Estimates for ideal, clean interfaces

According to ML-r2SCAN+rVV10, the Pt(111) (Fm-3m)/MgSc2S4(100) (Fd-3m) interface (remark: this method failed a lab check: work of separation) has a work of separation of 1.84 J m-2.

At the ML-r2SCAN+rVV10 level, the LaCuOSe(101) (P4/nmm)/SrCaGe(001) (Pnma) interface shows a work of separation of 1.04 J m-2.

According to ML-r2SCAN+rVV10, the TiN(100) (Fm-3m)/Rb2P3(111) (Fmmm) interface (remark: this method failed a lab check: work of separation) has a work of separation of 0.75 J m-2.

At the ML-r2SCAN+rVV10 level, P6222 NbGe2(10-10) on F-43m BAs(110) (remark: this method failed a lab check: work of separation) shows a work of separation of 2.5 J m-2.

At the ML-r2SCAN+rVV10 level, a film of RuAl(110) on BaO-terminated BaSnO3(001) (remark: this method failed a lab check: a work of adhesion's change between two substrates) shows a work of separation of 0.73 J m-2.

At the ML-r2SCAN+rVV10 level, the NiSi(001) (Pnma)/Ac(100) (Fm-3m) interface shows a work of separation of 2.85 J m-2.

According to ML-r2SCAN+rVV10, the Pd3Te2(010) (Cmcm)/Gd2BiO2(001) (I4/mmm) interface has a work of separation of 2.67 J m-2.

At the ML-r2SCAN+rVV10 level, the FeAl6(100) (Cmcm)/YbHg(110) (Pm-3m) interface shows a work of separation of 2.15 J m-2.

According to ML-r2SCAN+rVV10, the PdTe(10-11) (P6_3/mmc)/Pt6Si5(001) (P2_1/m) interface has a work of separation of 2.04 J m-2.

According to ML-r2SCAN+rVV10, the ZnTe(100) (F-43m)/Zn2SnO4(001) (Imma) [spinel (100)] interface has a work of separation of 1.3 J m-2.

At the ML-r2SCAN+rVV10 level, the YAg(111) (Pm-3m)/Hf3Ge2(100) (P4/mbm) interface shows a work of separation of 2.65 J m-2.

At the ML-r2SCAN+rVV10 level, the PdCoO2(0001) (R-3m)/CdBr2(0001) (P6_3mc) [4H polytype] interface (remark: this method failed a lab check: work of separation) shows a work of separation of 1.17 J m-2.

According to ML-r2SCAN+rVV10, a film of Nb(110) on C49-type TiSi2(111) (remark: this method has passed no lab check, and failed one on pairs that react) has a work of separation of 3.67 J m-2.

According to ML-r2SCAN+rVV10, the HoHg(110) (Pm-3m)/FeNi3(110) (Pm-3m) interface has a work of separation of 3.55 J m-2.

At the ML-r2SCAN+rVV10 level, the TiSe2(0001) (P-3m1)/HgI2(001) (P4_2/nmc) interface (remark: this method failed a lab check: work of separation) shows a work of separation of 0.23 J m-2.

At the ML-r2SCAN+rVV10 level, the TaC(100) (Fm-3m)/Ag(110) (Fm-3m) interface shows a work of separation of 1.62 J m-2.

At the ML-r2SCAN+rVV10 level, the K2Se3(100) (Cmc2_1)/ZnTe(110) (F-43m) interface shows a work of separation of 0.57 J m-2.

At the ML-r2SCAN+rVV10 level, the WSi2(101) (I4/mmm)/Ni3Sn4(100) (C2/m) interface shows a work of separation of 2.76 J m-2.

According to ML-r2SCAN+rVV10, the NiB(010) (Cmcm)/Cr2AlC(10-10) (P6_3/mmc) interface has a work of separation of 2.05 J m-2.

According to ML-r2SCAN+rVV10, the Mo2N(001) (I4_1/amd)/TaGe2(0001) (P6_222) interface has a work of separation of 3.44 J m-2.

At the ML-r2SCAN+rVV10 level, Fm-3m CoSi2(111) on Immm RbO(011) (remark: this method failed a lab check: work of separation) shows a work of separation of 0.7 J m-2.

At the ML-r2SCAN+rVV10 level, a film of Ce(111) on VN(110) (remark: this method has passed no lab check, and failed one on pairs that react) shows a work of separation of 3.81 J m-2.

According to ML-r2SCAN+rVV10, the Co2FeAl(111) (Fm-3m)/Ag2BaSnS4(100) (I222) interface (remark: this method failed a lab check: work of separation) has a work of separation of 2.37 J m-2.

According to ML-r2SCAN+rVV10, the ZrRh3(100) (Pm-3m)/Fe(110) (Im-3m) interface has a work of separation of 4.66 J m-2.

At the ML-r2SCAN+rVV10 level, the Nb3Pt(100) (Pm-3n)/MoGe2(001) (Pnma) interface shows a work of separation of 3.89 J m-2.

According to ML-r2SCAN+rVV10, the TiW(110) (Fd-3m) [bcc (110)]/NbRh3(110) (Pm-3m) interface has a work of separation of 5.24 J m-2.

At the ML-r2SCAN+rVV10 level, Pm-3m FeRh(110) on P4/mmm K2PdCl4(201) (remark: this method failed a lab check: work of separation) shows a work of separation of 1.1 J m-2.

According to ML-r2SCAN+rVV10, a film of V(110) on TiO2-terminated SrTiO3(001) (remark: this method failed a lab check: a work of adhesion's change between two substrates) has a work of separation of 2.97 J m-2.

At the ML-r2SCAN+rVV10 level, the NbO(100) (Pm-3m)/ScAl3(100) (Pm-3m) interface shows a work of separation of 3.58 J m-2.

At the ML-r2SCAN+rVV10 level, I-4 Zr3Te(100) on I4/mmm Hf3Te2(001) shows a work of separation of 1.1 J m-2.

At the ML-r2SCAN+rVV10 level, C2/m CuAl(10-1) on P63/mmc Ta2AlC(0001) shows a work of separation of 4.06 J m-2.

At the ML-r2SCAN+rVV10 level, the Y2C3(110) (I-43d)/NaYS2(0001) (R-3m) interface (remark: this method failed a lab check: work of separation) shows a work of separation of 0.93 J m-2.